Estimates, from a fitted model

For each compound: ML-estimated elastic modulus [GPa]; ML-estimated microhardness [GPa]; ML-estimated volume per atom [Å³]; ML-estimated Debye temperature [K]
V₀.₀₂₉₇Ta₀.₆₉Cr₀.₀₀₀₃Ti₀.₂₈C (Fm3̄m) | 512 36 10.80 650
Ba0.42Ni4Sb10Sn2 | 107 4.7 23.1 250
Cs₄Hf₂PtS₂O₁₄ | 67 4.4 17.10 260
AlCN2 | 190 11 10.27 710
Ge₀.₉₅Ga₀.₀₅Te | 53 1.1 27.4 220
CsCl₅Si₅ | 25.3 1.9 27.1 210
Mo₅GeC₂ (I4/mcm) | 329 11 12.75 490
Hf₀.₃₆Zr₀.₆₄B₂ (P6/mmm) | 530 20 10.03 820
Hf₁.₈₄Ni₂Sn₁.₁₆ | 197 9 16.79 320
Y₂CoGe₂ | 151 6.7 19.77 360
Nb₃Si₂ | 300 14 15.84 520